Output of a DFT surrogate for materials that may not exist.

PdK2F6 (P-1); ML-r2SCAN+U; m_h*: 12.1 m₀
Ca2 K2 O11 Ti3 Zn2 (Imma, No. 74); ML-DFT (r2SCAN); m_h*: 1.57 m₀